Estimates for ideal, clean interfaces

* monoclinic MoO2(010) grown on orthorhombic SiS2(100): ML-predicted r²SCAN+rVV10 (remark: this method failed a lab check: work of separation) interfacial work of separation 0.28 J m⁻²
* monoclinic NbSe3(001) grown on tetragonal BaTiO3(110): ML-predicted r²SCAN+rVV10 (remark: this method failed a lab check: work of separation) interfacial work of separation 0.64 J m⁻²
* cubic TiN(100) grown on h-YInO3(10-10): ML-predicted r²SCAN+rVV10 (remark: this method failed a lab check: work of separation) interfacial work of separation 1.32 J m⁻²
* I4/mmm Mn2Au(110) on I4/mcm Hf2Ge(112): ML-predicted r²SCAN+rVV10 interfacial work of separation 2.93 J m⁻²
* SrMoO4(112)–Tl(0001) interface: ML-predicted r²SCAN+rVV10 (remark: this method failed a lab check: a work of adhesion's change between two substrates) interfacial work of separation 0.47 J m⁻²
* L12 ScRh3(100) grown on rock-salt NdTe(100): ML-predicted r²SCAN+rVV10 interfacial work of separation 2.95 J m⁻²
* In(101) on Pd2Si(10−11) (Fe2P structure): ML-predicted r²SCAN+rVV10 (remark: this method has passed no lab check, and failed one on pairs that react) interfacial work of separation 1.94 J m⁻²
* rhombohedral AgInO2(01-12) grown on cubic KTaO3(110): ML-predicted r²SCAN+rVV10 interfacial work of separation 1.11 J m⁻²
* cubic YPt3(110) grown on cubic CsPbCl3(100): ML-predicted r²SCAN+rVV10 (remark: this method failed a lab check: work of separation) interfacial work of separation 1.35 J m⁻²
* AlB2-type YSi2(11-20) grown on cubic ZnSe(111)B: ML-predicted r²SCAN+rVV10 (remark: this method failed a lab check: work of separation) interfacial work of separation 1.19 J m⁻²
* B2 YAg(111) grown on cubic NdB6(111): ML-predicted r²SCAN+rVV10 interfacial work of separation 2.05 J m⁻²
* C15 HfMo2(111) grown on monoclinic CuNbO3(110): ML-predicted r²SCAN+rVV10 (remark: this method failed a lab check: work of separation) interfacial work of separation 3.13 J m⁻²